Estimates, from a fitted model

compound | ML-estimated formation enthalpy per atom [eV/at.]
CrO4S: -1.83
SnPt3F8: -1.48
BeF8Ge3Mn6O12: -2.38
Ag8Se6Si: -0.23
La3Ti4 (R-3): -0.04
ErPt: -1.20
TbMg9Ni3: -0.16
C2Hf: -0.48